Estimates, from a fitted model

# ML-estimated thermal conductivity λ [W/(m K)]; ML-estimated polycrystalline Young's modulus [GPa]; ML-estimated volume per atom [Å³]
CdK2SnTe4: 0.64 24.1 34
HfMg2Pb2: 9.5 65 24
F6MgZr: 5.9 100 15.6
FeAg0.95Li0.05O2: 4.13 103 12.3
CsNiO4P: 2.44 66 15.9
Ho1.93Ni0.07O3: 6.2 179 14.6
GdNaSe8Si3: 0.77 36.5 26
YAg3S3: 0.56 56 21